Machine-learning estimates, not calculations

Within ML-estimated r2SCAN+rVV10, hexagonal Si3N4(0001) covered by MgBr2(0001) is found to have a work of separation of 0.3 J/m².

Ti3Al(0001) covered by PtGe2(010) was studied in ML-estimated r2SCAN+rVV10, where its work of separation equals 3.2 J/m².

P63/mmc Mo2GaC(0001) on R-3m HgIn(10-14) was studied in ML-estimated r2SCAN+rVV10, where its work of separation equals 2.9 J/m².

LaRh(111) covered by MnAl(001) was studied in ML-estimated r2SCAN+rVV10, where its work of separation equals 2.6 J/m².

Within ML-estimated r2SCAN+rVV10, Pb2O3(10-1) covered by monoclinic Al2O3(100) is found to have a work of separation of 1 J/m².

Within ML-estimated r2SCAN+rVV10, Nb3Au(111) covered by NdMg2(111) is found to have a work of separation of 2.8 J/m².

P4/nmm CaHCl(001) on P21/c ZnAs2(100) was studied in ML-estimated r2SCAN+rVV10, where its work of separation equals 0.3 J/m².

Within ML-estimated r2SCAN+rVV10, RbHoSe2(10-14) covered by WC(10-10) (remark: this method failed a lab check: work of separation) is found to have a work of separation of 0.8 J/m².

Pnma NiSi(111) on Fm-3m VH2(110) was studied in ML-estimated r2SCAN+rVV10, where its work of separation equals 2.9 J/m².

SrSiO3(11-1) covered by HfSiS(001) was studied in ML-estimated r2SCAN+rVV10 (remark: this method failed a lab check: work of separation), where its work of separation equals 0.8 J/m².

Pm-3n V3Si(111) on P-3m1 La2O3(0001) was studied in ML-estimated r2SCAN+rVV10 (remark: this method failed a lab check: work of separation), where its work of separation equals 2.6 J/m².

ScRh3(100) covered by Mo3B2(100) was studied in ML-estimated r2SCAN+rVV10, where its work of separation equals 5.3 J/m².

Within ML-estimated r2SCAN+rVV10, BaPd(010) covered by MoP(10-11) is found to have a work of separation of 1.6 J/m².

fluorite-structured SrF2(111) covered by Li(110) was studied in ML-estimated r2SCAN+rVV10 (remark: this method failed a lab check: a work of adhesion's change between two substrates), where its work of separation equals 0.5 J/m².

Ta2C(01-11) covered by Ir(111) was studied in ML-estimated r2SCAN+rVV10, where its work of separation equals 5.1 J/m².

trigonal GeO2(10-10) covered by ScAl3N4(010) [wurtzite (11-20)] was studied in ML-estimated r2SCAN+rVV10, where its work of separation equals 2.9 J/m².